Machine-learned estimates follow: all values approximate what the named method would give, and none is a calculation or measurement. Some random noise has been added.

ML-HSE06 predicts the neutral complex binding energy for the Ni interstitial next to one Ni atom in an interstitial position in germanium to be 0.5 eV.
For germanium with vanadium on the Ge sublattice sitting right next to Sb on a host lattice site (remark: all defects neutral), we find the ML-HSE06 pairwise binding energy to be 0.7 eV.
The predicted stepwise interstitial binding energy for a single Cu interstitial trapped by a single Ga2V defect in germanium (remark: all defects neutral), using ML-HSE06, is 3.29 eV.
What does ML-HSE06 give for the neutral-pair binding energy (positive when the pair is more stable than its separate neutral parts) of the nearest-neighbour configuration of the Zr_Ge substitutional defect and one Se atom in place of a host Ge atom in SiGe? 0.8 eV.
In the case of the vacancy-dopant cluster BeZnV in Si (Fd-3m), the total binding energy (energy released on assembling the neutral cluster from isolated neutral defects) from ML-HSE06 is about 3.4 eV.
When Fe substituting for Si in the first coordination shell of an interstitial Ta atom in SiGe is treated with ML-HSE06, the pair binding strength (energy by which the neutral pair lies below its separate neutral constituents) is 2.6 eV.
Note that the ML-HSE06 binding energy (separated minus paired, all defects neutral) for Mn at a site normally held by W and the Re-on-W substitution in adjacent positions in the bulk 2H-WS2 lattice is 0.75 eV.
With the ML-HSE06 functional, the defect-pair binding energy (all species neutral, positive for attraction) for Ge substituting for W immediately neighbouring an adsorbed Fe atom in monolayer WS2 works out to 4.04 eV.
Evaluating the pair binding energy (energy of the isolated neutral defects minus that of the neutral pair) for the nearest-neighbour pair of interstitial B and substitutional Ni on the B site in cubic BN with ML-HSE06 gives 1.43 eV.
Entry for Si with F substituting for Si sitting right next to a substitutional Al atom: ML-HSE06 defect binding energy (pair and separate parts all uncharged, positive means bound) = 1.8 eV.
ML-HSE06 pair stabilization energy (energy saved by combining two neutral defects into a neutral complex) for the Cr_i defect directly beside a single Hf interstitial in zinc-blende ZnSe: 2.39 eV.
The ML-r2SCAN value of the segregation energy for the Te_Si substitutional defect at the W/SiGe(110) interface (remark: an idealized interface) is -1.9 eV.
